At the ML-r²SCAN+rVV10 level, Ar(110) covered by LiPd(101̄1) (remark: this method failed a lab check) shows a work of separation of 0.13 J m⁻². According to ML-r²SCAN+rVV10, IrO₂(100) covered by Pt(100), fit 3 (remark: this method failed a lab check) has a work of separation of 2.69 J m⁻². At the ML-r²SCAN+rVV10 level, InGaO₃(0001) covered by InSb(111)A (remark: this method failed a lab check) shows a work of separation of 0.82 J m⁻². At the ML-r²SCAN+rVV10 level, TaB(010) covered by Pt(100) (remark: this method failed a lab check) shows a work of separation of 6.53 J m⁻².